Machine-learning estimates, not calculations

| Formula | Theory | Remark | Work of separation [J m-2] |
|---|---|---|---|
| ruthenium(10-11) on BaAg5(11-21) | surrogate r2SCAN+rVV10 | - | 2.74 |
| aluminum(110) on copper cadmium germanium selenide (001) | surrogate r2SCAN+rVV10 | this method failed a lab check: work of separation | 0.99 |
| indium bismuthide (102) on platinum(111) | surrogate r2SCAN+rVV10 | - | 2.24 |
| PdCoO2(0001) on Cs2Se3(110) | surrogate r2SCAN+rVV10 | this method failed a lab check: work of separation | 1.29 |
| Sr2Sn(100) on sodium magnesium fluoride (010) | surrogate r2SCAN+rVV10 | - | 0.71 |
| aluminum(111) on tantalum monoboride (010) | surrogate r2SCAN+rVV10 | - | 4.03 |
| PdCoO2(01-12) on Cu2SnTe3(010) | surrogate r2SCAN+rVV10 | - | 1.06 |
| palladium monogermanide (101) on ruthenium dioxide (110) | surrogate r2SCAN+rVV10 | - | 2.01 |
| ζ-Fe2N-type dimolybdenum carbide (111)–vanadium(110) interface | surrogate r2SCAN+rVV10 | this method has passed no lab check, and failed one on pairs that react | 4.72 |
| P63/mmc InSe(0001) on R-3 CrI3(0001) | surrogate r2SCAN+rVV10 | - | 0.26 |
| osmium(0001) on palladium silicide (10-10) | surrogate r2SCAN+rVV10 | - | 4.08 |
| aluminum diboride (10-12) on lanthanum nitride (100) | surrogate r2SCAN+rVV10 | this method failed a lab check: work of separation | 1.95 |
| zirconium carbide (100) on manganese aluminum (001) | surrogate r2SCAN+rVV10 | - | 2.95 |
| Fm-3m Ca(100) on P4/nmm LaCuOSe(101) | surrogate r2SCAN+rVV10 | this method failed a lab check: work of separation | 1.6 |
| Pm-3m YbHg(110) on P-3m1 Ag2F(01-11) | surrogate r2SCAN+rVV10 | - | 2.7 |
| P63/mmc AlTi4N3(0001) on P63/mmc Os(10-11) | surrogate r2SCAN+rVV10 | - | 6.7 |
| Co2MnSi(111) on lead iodide (0001) | surrogate r2SCAN+rVV10 | this method failed a lab check: work of separation | 0.92 |
| vanadium monoboride (001) on dinickel germanide (101) | surrogate r2SCAN+rVV10 | - | 4.62 |
| Al(111) on V2C(110) (ζ-Fe2N structure) | surrogate r2SCAN+rVV10 | this method has passed no lab check, and failed one on pairs that react | 3.86 |
| silver indium sulfide (101) on silver gallium selenide (101) | surrogate r2SCAN+rVV10 | - | 0.83 |
| Fm-3m GeTe(100) on P63mc InN(11-20) | surrogate r2SCAN+rVV10 | - | 1.81 |
| LiTl(111) on aluminum fluoride (10-11) | surrogate r2SCAN+rVV10 | this method failed a lab check: work of separation | 1.09 |
| Ir2Si(001) on Ta2AlC(0001) | surrogate r2SCAN+rVV10 | - | 5.6 |
| VIr3(110) on RuGe(110) | surrogate r2SCAN+rVV10 | this method failed a lab check: work of separation | 4.37 |
| nickel monoboride (110) on CoGa3(001) | surrogate r2SCAN+rVV10 | - | 3.01 |
| calcium(100) on sodium sulfide (111) | surrogate r2SCAN+rVV10 | this method failed a lab check: work of separation | 0.43 |
| Ca3Ti2O7(100) on sodium yttrium sulfide (10-14) | surrogate r2SCAN+rVV10 | - | 1.53 |
| AuSn(10-10) on tantalum diboride (10-11) | surrogate r2SCAN+rVV10 | - | 1.33 |
| LiGa(111) on titanium ditelluride (0001) | surrogate r2SCAN+rVV10 | - | 0.65 |
| I4/mcm W5Si3(100) on Fm-3m NbC(100) | surrogate r2SCAN+rVV10 | - | 2.09 |
| cubic perovskite-type SrVO3(110)–Cu3Au(111) interface | surrogate r2SCAN+rVV10 | this method has passed no lab check, and failed one on pairs that react | 0.98 |
| Ca4P2O(001) on beryllium fluoride (10-11) | surrogate r2SCAN+rVV10 | - | 0.89 |